A fitted model's guesses for materials that may not exist.

| Formula | Space group | System | Method | Remark | Result |
|---|---|---|---|---|---|
| Fm-3m ZrO2(111) on P21/c NdSe2(100) | - | - | ML-r2SCAN+rVV10 with HSE06 band edges | 4f levels left out | valence band offset (ZrO₂ relative to NdSe₂) -3.0 eV |
| junction between LaLu₀.₅Sc₀.₅O₃ and CaSnO₃ on KTaO₃(001) | - | - | an ML model of a dielectric-dependent hybrid + spin-orbit coupling | this method failed a lab check | valence band offset (LaSc₀.₅Lu₀.₅O₃ relative to CaSnO₃) 1.2 eV |
| K12Zn4SbAs5O18 | P-1 | As vacancy, in the growth that favours it most | ML-r2SCAN+rVV10 with HSE06 band edges | further charges may be stable | formation energy (EF = Eg/2) 2.5 eV |
| (103)-oriented Zn₁₂Bi surface | I4/mmm, no. 139 | - | ML-r²SCAN | - | meta-GGA (r2SCAN) adsorption energy for *F -0.9 eV |
| Ti₃SiC₂(0001) (P6₃/mmc)/AlAsO₄(0001) (P3₁21) interface | - | - | ML-r2SCAN+rVV10 with HSE06 band edges | this method failed a lab check | n-type SBH 0.7 eV |
| junction between In₀.₃₁₂₅Al₀.₆₈₇₅As₀.₃₁₂₅P₀.₆₈₇₅ and In₀.₀₆₂₅Ga₀.₉₃₇₅As₀.₆₈₇₅P₀.₃₁₂₅ on AlAs₀.₅₆₂₅P₀.₄₃₇₅(001) | - | - | ML-HSE06 + spin-orbit coupling | this method failed a lab check | valence band offset (In₀.₃₁₂₅Al₀.₆₈₇₅As₀.₃₁₂₅P₀.₆₈₇₅ relative to In₀.₀₆₂₅Ga₀.₉₃₇₅As₀.₆₈₇₅P₀.₃₁₂₅) -0.5 eV |
| junction between Cd₀.₂₅Zn₀.₇₅Te and Ga₀.₇₅In₀.₂₅Sb on InP(001) | - | - | ML-HSE06 + spin-orbit coupling | this method failed a lab check | conduction band offset (In₀.₂₅Ga₀.₇₅Sb relative to Zn₀.₇₅Cd₀.₂₅Te) -0.5 eV |
| ScTaS4 | P2/c | (010) surface | ML-r²SCAN | - | ionization potential (IP) 6.7 eV |